Surrogate-model predictions

{"compound": "4H-SiC", "system": "C-vacancy-assisted migration of C-site S, -2 charge state", "method": "ML-estimated r²SCAN", "migration barrier [eV]": 4.02}
{"compound": "zinc-blende GaP", "system": "interstitial Be diffusion, +2 charge state", "method": "ML-predicted r²SCAN", "migration barrier [eV]": 0.83}
{"compound": "wurtzite BeO", "system": "interstitial Ga diffusion, +3 charge state", "method": "estimated r²SCAN", "migration barrier [eV]": 1.55}
{"compound": "rutile GeO₂", "system": "interstitial Mn diffusion, +1 charge state", "method": "ML-predicted r²SCAN", "migration barrier [eV]": 0.51}
{"compound": "C54 TiSi₂", "system": "Si-vacancy-assisted migration of Si-site Mn", "method": "surrogate r²SCAN", "migration barrier [eV]": 1.16}
{"compound": "hexagonal La₂O₃", "system": "O-vacancy-assisted migration of O-site Cl, +1 charge state", "method": "ML-predicted r²SCAN", "migration barrier [eV]": 2.53}
{"compound": "LiTaO3", "space_group": "R3c", "system": "vanadium migration by the interstitial mechanism, rhombohedral, charge +3", "method": "surrogate r²SCAN", "migration barrier [eV]": 2.2}
{"compound": "anatase TiO₂", "system": "interstitial Ga diffusion, +1 charge state", "method": "ML-r²SCAN", "migration barrier [eV]": 0.9}
{"compound": "α-quartz SiO₂", "system": "interstitial H diffusion, -1 charge state", "method": "ML-HSE", "migration barrier [eV]": 0.85}
{"compound": "θ-Al₂O₃", "system": "O-vacancy-assisted migration of O-site As, +1 charge state", "method": "ML-estimated HSE", "migration barrier [eV]": 2.82}
{"compound": "garnet Y₃Al₅O₁₂", "system": "interstitial Cu diffusion, neutral", "method": "surrogate r²SCAN", "migration barrier [eV]": 0.32}
{"compound": "zinc-blende GaSb", "system": "interstitial Br diffusion, -1 charge state", "method": "ML-predicted HSE", "migration barrier [eV]": 1}
{"compound": "fcc Pt", "system": "Pt-vacancy-assisted migration of Pt-site Zn", "method": "ML-predicted r²SCAN", "migration barrier [eV]": 1.29}
{"compound": "Ga2O3", "space_group": "C2/m", "system": "I migration by the interstitial mechanism, β-phase, charge -1", "method": "estimated r²SCAN", "migration barrier [eV]": 0.79}